Output of a DFT surrogate for real and hypothetical materials (not simulated directly).

When crystalline TaN on amorphous ZrO2 with 7 O/nm² between them is calculated with ML-r²SCAN (remark: a learned potential made the glass; this method failed a lab check), the effective workfunction Φ_eff is 5.11 eV.